Tl5(PO4)Te in P4/nmm, (100) surface, from the bulk band edges | ML-r²SCAN | valence band maximum below the vacuum level 4.3 eV
LiTaB2O6(110) slab in No. 31, from the bulk band edges | ML-r²SCAN | valence band maximum below the vacuum level 7.8 eV
WO3(11-20) slab in No. 161, from the bulk band edges | ML-r²SCAN | valence band maximum below the vacuum level 9.1 eV
C9H12INO3(111) slab in No. 4, from the bulk band edges | ML-HSE | valence band maximum below the vacuum level 6.4 eV
TlSrF3(100) slab in No. 221, from the bulk band edges | ML-HSE | valence band maximum below the vacuum level 6.8 eV
YNbO4(101) slab in No. 52, from the bulk band edges | ML-HSE | valence band maximum below the vacuum level 6.8 eV
Ca5Se4S in Immm, (121) surface, from the bulk band edges | ML-HSE | valence band maximum below the vacuum level 5.3 eV
Cs2SrO2(101) slab in No. 139, from the bulk band edges | ML-HSE | valence band maximum below the vacuum level 2.6 eV
MgZn3O4 in P3m1, (01-11) surface, from the bulk band edges | ML-HSE | valence band maximum below the vacuum level 6.5 eV
LaYCo3BiPbO12(10-12) slab in No. 143, from the bulk band edges | ML-HSE | valence band maximum below the vacuum level 7.4 eV
SrMo2TeO9 in P21, (001) surface, from the bulk band edges | ML-HSE | valence band maximum below the vacuum level 8.7 eV
Ca3Te2Se(10-10) slab in No. 164, from the bulk band edges | ML-r2SCAN+rVV10 | valence band maximum below the vacuum level 4.1 eV
K3Cr2Br9(10-10) slab in No. 194, from the bulk band edges | ML-r2SCAN+U+rVV10 | valence band maximum below the vacuum level 6.3 eV
Ra6Ac2W3O18(001) slab in No. 1, from the bulk band edges | ML-HSE | valence band maximum below the vacuum level 4.4 eV
CdAlAsTe(11-20) slab in No. 160, from the bulk band edges | ML-r²SCAN | valence band maximum below the vacuum level 5.2 eV
BiMnF6 in P21/m, (101) surface, from the bulk band edges | ML-HSE | valence band maximum below the vacuum level 8.8 eV